## MnCaSe2 [P-4m2], Se-on-Ca antisite, under the most favorable growth conditions for the defect
ML-r2SCAN+rVV10 with HSE06 band edges results
remark: further charges may be stable
formation energy with the Fermi level at midgap: 1.32 eV

## Sr2BaS3 [Immm], Cl atom occupying a S lattice site, under the most favorable growth conditions for the defect
ML-r2SCAN+rVV10 with HSE06 band edges results
remark: further charges may be stable
formation energy with the Fermi level at midgap: -1.19 eV

## GaLu3O6 [Cmc2_1], F atom occupying an O lattice site, under the most favorable growth conditions for the defect
ML-r2SCAN with HSE06 band edges results
remark: further charges may be stable
formation energy with the Fermi level at midgap: -0.13 eV

## InAl3P4 [P-43m], Ca on In's site
an ML model of the study of a defect (r2SCAN, against HSE06's band edges) results
remark: further charges may be stable
defect formation energy at mid-gap under the most favorable growth conditions: 2.16 eV

## Ho4Ge3P6O27 [Pc], vacancy on the Ge sublattice, under the most favorable growth conditions for the defect
ML-r2SCAN with HSE06 band edges results
remark: further charges may be stable
formation energy with the Fermi level at midgap: 5.26 eV

## SrPtSe2 [P-4m2], Se-on-Sr antisite, under the most favorable growth conditions for the defect
ML-r2SCAN+rVV10 with HSE06 band edges results
remark: further charges may be stable
formation energy with the Fermi level at midgap: 1.49 eV

## Cd2AsCl2 [P21/c], As vacancy, in the growth that favours it most
ML-r2SCAN+rVV10 with HSE06 band edges results
remark: further charges may be stable
formation energy with the Fermi level at midgap: 1.67 eV

## VSrLiF6 [P-31c], vacancy on the vanadium sublattice, under the most favorable growth conditions for the defect
ML-r2SCAN+rVV10 with HSE06 band edges results
remark: further charges may be stable
formation energy with the Fermi level at midgap: 2.03 eV

## Ag4P2S7 [C2/c], I atom occupying a S lattice site, under the most favorable growth conditions for the defect
ML-r2SCAN with HSE06 band edges results
remark: further charges may be stable
formation energy with the Fermi level at midgap: 1.85 eV

## gadolinium trihydroxide [P6_3/m], vacancy on the Gd sublattice, under the most favorable growth conditions for the defect
ML-r2SCAN with HSE06 band edges results
remark: further charges may be stable
formation energy with the Fermi level at midgap: 2.33 eV

## Ga2Ca5As6 [Pbam], O atom occupying an As lattice site, under the most favorable growth conditions for the defect
ML-r2SCAN with HSE06 band edges results
remark: further charges may be stable
formation energy with the Fermi level at midgap: 1.64 eV

## LaNa3O3 [I-43m], La-on-Na antisite, under the most favorable growth conditions for the defect
ML-r2SCAN with HSE06 band edges results
remark: further charges may be stable
formation energy with the Fermi level at midgap: -0.75 eV

## MoAlO3 [R-3], native O interstitial, under the most favorable growth conditions for the defect
ML-r2SCAN with HSE06 band edges results
remark: further charges may be stable
formation energy with the Fermi level at midgap: 3.62 eV

## Cd2Ge2AsP3 [C2], H in an interstitial position
an ML model of the study of a defect (r2SCAN, against HSE06's band edges) results
remark: further charges may be stable
defect formation energy at mid-gap under the most favorable growth conditions: 1.34 eV

## BiAlMn2Na5P15 [P-1], Sn atom occupying a Bi lattice site, under the most favorable growth conditions for the defect
ML-r2SCAN with HSE06 band edges results
remark: further charges may be stable
formation energy with the Fermi level at midgap: 0.53 eV

## rock-salt aluminium nitride, Si atom occupying an Al lattice site
an ML model of the study of a defect (r2SCAN, against HSE06's band edges, with one trapped carrier's self-interaction removed) results
remark: further charges may be stable
defect formation energy at mid-gap under the most favorable growth conditions: 2.09 eV